A fitted model's guesses (not calculations)

formula  space group  theory  remark  result
Sc2Zr3TaN6  C2/m, monoclinic  ML-r2SCAN  -  unscreened plasma frequency ω_p from the r²SCAN functional 6.13 eV
non-crystalline Zr0.49Si0.33Al0.18Ox  -  ML-r2SCAN  a learned potential made the glass  ε_s 12.3